These calculated values have been blurred a little, so none is exact

approximate HSE gives C on O's site next to Zr on Hf's site in monoclinic HfO2 (P21/c) an E_bind (C_O (q = -2) + Zr_Hf (q = 0) ⇌ (C_O-Zr_Hf) (q = -2), energy released on pairing) of 0.18 eV.